Compound & Symmetry & System & Method & Remark & Result \\
\hline
LiCaSiO₄H & P2₁ & at a temperature of 300 K & ML-r2SCAN & - & median speed (heat carriers) 3.84 km/s \\
europium nickel silicide (EuNi₉Si₂) & P4/mmm & - & ML-r2SCAN & - & highest plasma frequency 2.68 eV \\
bismuth iridium oxide (Bi₂IrO₅) & Immm & - & ML-r2SCAN+rVV10 & - & width of hyperbolic range 0.645 eV \\
BaH2 & Pnma & - & ML-r2SCAN & - & mean longitudinal polar phonon 99.2 meV \\
RbBa₂SnBi₁₂ intermetallic & Cmmm & - & ML-r2SCAN+rVV10 & - & unscreened plasma energy of free electrons 4.11 eV \\
strontium vanadium hafnium oxide (Sr₃V₂HfO₉) & I4₁/acd & - & ML-r2SCAN+U & - & transverse sound speed 4.05 km/s \\
magnesium cobalt boride (MgCo₂B₂) & P4/mbm & - & ML-r2SCAN & - & least unscreened plasma energy over polarisations 1.81 eV \\
Sr4GaCo2Sb7Pd6 & C2 & - & ML-r2SCAN & - & colour CIELAB (L*) 73.1 \\
Mg₂TeO₅ & C2/c & - & ML-r2SCAN + SOC & - & conduction spin splitting coefficient α 0.0000 eV Å \\
yttrium titanium niobium silicide (Y₃Ti₈NbSi₄) & Pbam & - & ML-r2SCAN & - & interband ε2 (1.25 eV) 30.0 \\
C₇H₅FN₂Ru & P2₁/c & - & ML-r2SCAN + SOC & - & conduction spin splitting 0.0 meV \\
hafnium zirconium gold germanide (HfZrAu₂Ge₄) & Pmc2₁ & - & ML-r2SCAN & - & permittivity at 633 nm (ε2) 27.1 \\
TaCs₂Br₂Cl₄ & I4/mmm & - & ML-r2SCAN+rVV10 & - & net magnetic moment 0.094 μB/atom \\
TaSmON₂ & P2₁2₁2₁ & - & ML-HSE06 & 4f levels left out & predicted least direct gap 2.58 eV \\
WGdBaLiO₆ & F4̄3m & - & ML-r2SCAN & - & formation energy with spin-orbit coupling -2.93 eV/atom \\
SrCa₂MgSn₄ intermetallic & R3̄m & - & ML-r2SCAN & - & unscreened plasma energy of free electrons 2.96 eV \\